Estimated by a model fitted to DFT

Pm-3m PrCd(110) on P6/mmm NbB2(0001) | ML-r2SCAN+rVV10 | work of separation (WoS): 3.3 J m⁻²
rutile-type IrO2(110) on top of marcasite-type NiSb2(010) | ML-r2SCAN+rVV10 | work of separation (WoS): 1.8 J m⁻²
cubic CoSi2(110) on top of rhombohedral La4Ti3O12(10-14) | ML-r2SCAN+rVV10 (remark: this method failed a lab check: work of separation) | work of separation (WoS): 1.1 J m⁻²
hexagonal LaZn5(10-10) on top of tetragonal PrOI(001) | ML-r2SCAN+rVV10 (remark: this method failed a lab check: work of separation) | work of separation (WoS): 0.5 J m⁻²
cubic ScPt3(100) on top of α-NdB3O6(10-1) | ML-r2SCAN+rVV10 (remark: this method failed a lab check: work of separation) | work of separation (WoS): 1.2 J m⁻²
tetragonal Cs2HgO2(110) on top of orthorhombic Sr3As4(010) | ML-r2SCAN+rVV10 | work of separation (WoS): 0.8 J m⁻²
hexagonal NdGa2(10-12) on top of face-centered cubic Pb(111) | ML-r2SCAN+rVV10 | work of separation (WoS): 1.5 J m⁻²
rutile-type RuO2(101) on top of orthorhombic GdAlO3(110) | ML-r2SCAN+rVV10 (remark: this method failed a lab check: work of separation) | work of separation (WoS): 2.1 J m⁻²
cubic Fe(110) on top of orthorhombic WTe2(001) | ML-r2SCAN+rVV10 | work of separation (WoS): 1.5 J m⁻²
monoclinic HfSe3(001) on top of rhombohedral NaTmS2(10-14) | ML-r2SCAN+rVV10 | work of separation (WoS): 0.4 J m⁻²
tetragonal ZrSiS(001) on top of rhombohedral Fe2O3(10-11) | ML-r2SCAN+rVV10 (remark: this method failed a lab check: work of separation) | work of separation (WoS): 0.6 J m⁻²
R-3 BaSnF6(10-10) on R-3c Ga2O3(01-12) | ML-r2SCAN+rVV10 | work of separation (WoS): 0.7 J m⁻²
4H-CdBr2(0001) on top of rhombohedral RbYS2(0001) | ML-r2SCAN+rVV10 | work of separation (WoS): 0.2 J m⁻²
P63/mmc V2GaC(0001) on Amm2 BaTiO3(100) | ML-r2SCAN+rVV10 (remark: this method failed a lab check: work of separation) | work of separation (WoS): 3.1 J m⁻²
face-centered cubic Au(110) on top of cubic LaH2(111) | ML-r2SCAN+rVV10 | work of separation (WoS): 2.4 J m⁻²
trigonal ZrTe2(0001) on top of tetragonal Ti5Si4(001) | ML-r2SCAN+rVV10 | work of separation (WoS): 1.4 J m⁻²
tetragonal Fe2B(101) on top of orthorhombic NiSi(001) | ML-r2SCAN+rVV10 | work of separation (WoS): 4.1 J m⁻²
P-Ti3AlC(110) on top of hexagonal LaSeF(10-10) | ML-r2SCAN+rVV10 (remark: this method failed a lab check: work of separation) | work of separation (WoS): 1.5 J m⁻²
hexagonal NbSi2(0001) on top of trigonal GaPO4(0001) | ML-r2SCAN+rVV10 (remark: this method failed a lab check: work of separation) | work of separation (WoS): 2.1 J m⁻²
tetragonal MnAl(001) on top of MgCu2-type ZrW2(100) | ML-r2SCAN+rVV10 | work of separation (WoS): 4.7 J m⁻²
I4/mmm ZrAl3(001) on C2/m Pt3Si(11-1) | ML-r2SCAN+rVV10 | work of separation (WoS): 4.2 J m⁻²
orthorhombic Ag2SeO4(001) on top of 4H SiC(0001)A | ML-r2SCAN+rVV10 | work of separation (WoS): 3.8 J m⁻²
γ-Sr2GeSe4(100) on top of orthorhombic NaAlF4(010) | ML-r2SCAN+rVV10 | work of separation (WoS): 0.4 J m⁻²
P63/mmc V2AlC(0001) on I4/mcm Ba3SiO5(112) | ML-r2SCAN+rVV10 (remark: this method failed a lab check: work of separation) | work of separation (WoS): 0.8 J m⁻²
tetragonal Ni3P(100) on top of CuAu-type NbIr(110) | ML-r2SCAN+rVV10 | work of separation (WoS): 4.5 J m⁻²
rhombohedral double perovskite Ba2BiSbO6(10-14) on top of cubic ScPtSb(110) | ML-r2SCAN+rVV10 | work of separation (WoS): 1.9 J m⁻²
Pm-3m VIr3(110) on Cc Cu2SnS3(010) | ML-r2SCAN+rVV10 (remark: this method failed a lab check: work of separation) | work of separation (WoS): 3.3 J m⁻²
orthorhombic WTe2(001) on top of L12 TmIn3(110) | ML-r2SCAN+rVV10 | work of separation (WoS): 0.8 J m⁻²
P63/mmc Be(10-10) on Fm-3m Al(111) | ML-r2SCAN+rVV10 | work of separation (WoS): 2.3 J m⁻²
tetragonal AgLaOS(102) on top of cubic GaP(100) | ML-r2SCAN+rVV10 | work of separation (WoS): 1 J m⁻²
cubic Ba3SnO(110) on top of CsCl-type VTc(110) | ML-r2SCAN+rVV10 | work of separation (WoS): 1.3 J m⁻²
tetragonal WSi2(001) on top of ζ-Fe2N-type W2C(111) | ML-r2SCAN+rVV10 | work of separation (WoS): 4.3 J m⁻²